Machine-learning estimates, not calculations

Crystal	Space group	System	Functional	Binding energy (positive if they attract) (Sn_Hf(-2) + W_Hf(-4) → Sn_Hf–W_Hf(-6)) [eV]
HfO2	Pca21	Sn on Hf's site next to W on Hf's site	surrogate HSE06	-0.68